ML estimates:

We ran ML-DFT (r2SCAN) on PtSi on GaN(0001) and found that its interfacial energy per unit area (γ_int) is 1.01 J/m2.
We ran ML-DFT (r2SCAN) on Sc on top of GaAs(110) and found that its interfacial energy per unit area (γ_int) is -3.14 J/m2.
We ran ML-DFT (r2SCAN) on ZrB₁₂ on top of 3C-SiC(110) and found that its interfacial energy per unit area (γ_int) is 2.23 J/m2.
We ran ML-DFT (r2SCAN) on Ni2In on BAs(001) and found that its interfacial energy per unit area (γ_int) is 0.40 J/m2.